Formula & Method & Remark & Electron barrier from the first layer into the second [eV] \\
\hline
KTaO$_{3}$/AgTaO$_{3}$ interface on PrScO$_{3}$(001) & an ML model of a dielectric-dependent hybrid + SOC & this method failed a lab check & 0.13 \\
β-Al$_{0.5}$In$_{0.25}$Ga$_{1.25}$O$_{3}$/β-Al$_{1.25}$In$_{0.25}$Sc$_{0.5}$O$_{3}$ interface on β-Al$_{0.25}$Ga$_{1.75}$O$_{3}$($\bar{2}$01) & an ML model of a dielectric-dependent hybrid + SOC & this method failed a lab check & 1.09 \\
KTa$_{x}$Nb$_{1-x}$O$_{3}$ (x = 0.5)/BaSnO$_{3}$ interface on GdScO$_{3}$(001) & an ML model of a dielectric-dependent hybrid + SOC & this method failed a lab check & -0.05 \\
β-Al$_{0.5}$In$_{0.25}$Ga$_{1.25}$O$_{3}$/β-Al$_{1.25}$In$_{0.25}$Ga$_{0.5}$O$_{3}$ interface on β-AlGaO$_{3}$($\bar{2}$01) & an ML model of a dielectric-dependent hybrid + SOC & this method failed a lab check & 0.52 \\
Sr$_{x}$Pb$_{1-x}$TiO$_{3}$ (x = 0.5)/La$_{0.5}$Y$_{0.5}$Al$_{0.25}$Sc$_{0.75}$O$_{3}$ interface on SrTiO$_{3}$(001) & an ML model of a dielectric-dependent hybrid + SOC & this method failed a lab check & 2.82 \\
β-In0.5Ga1.5O3/β-AlIn0.25Ga0.75O3 on β-Al1.25Ga0.75O3(−201) & an ML model of a dielectric-dependent hybrid + SOC & this method failed a lab check & 0.90 \\
β-AlGaO3/β-Al0.75In0.5Ga0.75O3 on β-Al1.25In0.25Ga0.5O3(−201) & an ML model of a dielectric-dependent hybrid + SOC & this method failed a lab check & -0.70 \\
PbZrO$_{3}$/SrHfO$_{3}$ interface on BaZr$_{0.75}$Ti$_{0.25}$O$_{3}$(001) & an ML model of a dielectric-dependent hybrid + SOC & this method failed a lab check & 1.77 \\
β-AlGaO3/β-Ga2O3 on β-Al0.5In0.25Ga1.25O3(001) & an ML model of a dielectric-dependent hybrid + SOC & this method failed a lab check & -0.89 \\
SrZrO$_{3}$/AgTaO$_{3}$ interface on PbZr$_{0.25}$Hf$_{0.75}$O$_{3}$(001) & an ML model of a dielectric-dependent hybrid + SOC & this method failed a lab check & -1.68 \\
PbZr$_{x}$Ti$_{1-x}$O$_{3}$ (x = 0.25)/BaZrO$_{3}$ interface on BaSnO$_{3}$(001) & an ML model of a dielectric-dependent hybrid + SOC & this method failed a lab check & 1.68 \\
NaTaO3/YSc0.5In0.5O3 on LSAT(001) & an ML model of a dielectric-dependent hybrid + SOC & this method failed a lab check & 2.49 \\
NaNb$_{x}$Sb$_{1-x}$O$_{3}$ (x = 0.25)/KNbO$_{3}$ interface on K$_{0.5}$Na$_{0.5}$TaO$_{3}$(001) & an ML model of a dielectric-dependent hybrid + SOC & this method failed a lab check & -0.40 \\
PbTiO$_{3}$/Ba$_{x}$Sr$_{1-x}$TiO$_{3}$ (x = 0.5) interface on SrTiO$_{3}$(001) & an ML model of a dielectric-dependent hybrid + SOC & this method failed a lab check & 0.02 \\
β-(Al$_{x}$Ga$_{1-x}$)$_{2}$O$_{3}$ (x = 0.25)/β-Al$_{1.25}$In$_{0.5}$Ga$_{0.25}$O$_{3}$ interface on β-AlIn$_{0.25}$Ga$_{0.75}$O$_{3}$(010) & an ML model of a dielectric-dependent hybrid + SOC & this method failed a lab check & -0.12 \\
LaAl0.75Sc0.25O3/CaHf0.75Ge0.25O3 on KTaO3(001) & an ML model of a dielectric-dependent hybrid + SOC & this method failed a lab check & 0.23 \\
LaAl$_{x}$Y$_{1-x}$O$_{3}$ (x = 0.25)/KTaO$_{3}$ interface on NaTa$_{0.75}$Sb$_{0.25}$O$_{3}$(001) & an ML model of a dielectric-dependent hybrid + SOC & this method failed a lab check & -3.14 \\
KNb$_{x}$Sb$_{1-x}$O$_{3}$ (x = 0.75)/KNbO$_{3}$ interface on Ba$_{0.5}$Sr$_{0.5}$Zr$_{0.75}$Sn$_{0.25}$O$_{3}$(001) & an ML model of a dielectric-dependent hybrid + SOC & this method failed a lab check & -0.07 \\
LaScO$_{3}$/PbZr$_{x}$Hf$_{1-x}$O$_{3}$ (x = 0.5) interface on Sr$_{0.5}$Pb$_{0.5}$Zr$_{0.5}$Sn$_{0.5}$O$_{3}$(001) & an ML model of a dielectric-dependent hybrid + SOC & this method failed a lab check & -1.92 \\
β-(Al$_{x}$Ga$_{1-x}$)$_{2}$O$_{3}$ (x = 0.375)/β-AlGaO$_{3}$ interface on β-AlIn$_{0.25}$Ga$_{0.75}$O$_{3}$($\bar{2}$01) & an ML model of a dielectric-dependent hybrid + SOC & this method failed a lab check & 0.26 \\
BiAl0.75Sc0.25O3/BiScO3 on BaTiO3(001) & an ML model of a dielectric-dependent hybrid + SOC & this method failed a lab check & 0.71 \\
CaZrO3/Na0.5Ag0.5TaO3 on NdGaO3(001) & an ML model of a dielectric-dependent hybrid + SOC & this method failed a lab check & -1.87 \\
LaAl$_{x}$In$_{1-x}$O$_{3}$ (x = 0.5)/Sr$_{x}$Pb$_{1-x}$TiO$_{3}$ (x = 0.5) interface on GdScO$_{3}$(001) & an ML model of a dielectric-dependent hybrid + SOC & this method failed a lab check & -2.68 \\
β-Al0.25In0.5Ga1.25O3/β-Al1.5In0.25Ga0.25O3 on β-Al1.25Ga0.75O3(001) & an ML model of a dielectric-dependent hybrid + SOC & this method failed a lab check & 1.21 \\
Ba$_{x}$Pb$_{1-x}$SnO$_{3}$ (x = 0.5)/CaHf$_{x}$Sn$_{1-x}$O$_{3}$ (x = 0.75) interface on KTaO$_{3}$(001) & an ML model of a dielectric-dependent hybrid + SOC & this method failed a lab check & 2.91 \\
Ca$_{0.5}$Pb$_{0.5}$Zr$_{0.5}$Hf$_{0.5}$O$_{3}$/PbTi$_{x}$Ge$_{1-x}$O$_{3}$ (x = 0.25) interface on KTaO$_{3}$(001) & an ML model of a dielectric-dependent hybrid + SOC & this method failed a lab check & -2.04 \\
NaTaO3/KTaO3 on BiAl0.75Sc0.25O3(001) & an ML model of a dielectric-dependent hybrid + SOC & this method failed a lab check & -0.51 \\
BaGeO$_{3}$/LaAl$_{x}$Sc$_{1-x}$O$_{3}$ (x = 0.75) interface on AgNbO$_{3}$(001) & an ML model of a dielectric-dependent hybrid + SOC & this method failed a lab check & 3.95 \\
β-In0.25Ga1.75O3/β-Al0.75Ga1.25O3 on β-In0.25Ga1.75O3(010) & an ML model of a dielectric-dependent hybrid + SOC & this method failed a lab check & 0.91 \\
PbTiO3/Ca0.5Pb0.5ZrO3 on LaAl0.5Ga0.5O3(001) & an ML model of a dielectric-dependent hybrid + SOC & this method failed a lab check & 1.99 \\
β-Al$_{x}$In$_{1-x}$GaO$_{3}$ (x = 0.5)/β-(In$_{x}$Ga$_{1-x}$)$_{2}$O$_{3}$ (x = 0.125) interface on β-Al$_{1.5}$In$_{0.25}$Ga$_{0.25}$O$_{3}$($\bar{2}$01) & an ML model of a dielectric-dependent hybrid + SOC & this method failed a lab check & -0.11 \\
KTaO$_{3}$/AgTaO$_{3}$ interface on YScO$_{3}$(001) & an ML model of a dielectric-dependent hybrid + SOC & this method failed a lab check & 0.16 \\